Values estimated by a neural network for materials that may not exist.

Task: estimate the ML-r2SCAN result for Ag3Sn5P6 [I-43m, cubic].
Answer: vibrational free energy F_vib at T = 298 K -29 meV/atom

Task: estimate the ML-r2SCAN result for BaZnOTe [P63mc, hexagonal].
Answer: vibrational free energy F_vib at T = 298 K -31 meV/atom